Surrogate-model predictions

{"compound": "CaSO4 (010) [Cmcm]/RuSb2 (101) [Pnnm]", "method": "ML-estimated r²SCAN+rVV10", "work per unit area to separate the interface into two free surfaces [J m⁻²]": 0.4}